These calculated values have been blurred a little, so none is exact

polar orthorhombic HfO2 [Pca21], Al on Hf's site next to Ta on Hf's site by approximate HSE06 → transition level for +2/+1 relative to the VBM 0.19 eV